Al(IO3)3 (P63), I and Al on each other's sites, charge: 0
functional: ML-r2SCAN
ΔE for site exchange of a nearby atom pair: 2.74 eV

Ti6C5Sb (P-3m1), titanium–carbon anti-site defect pair, charge: 0
functional: ML-r2SCAN
ΔE for site exchange of a nearby atom pair: 7.66 eV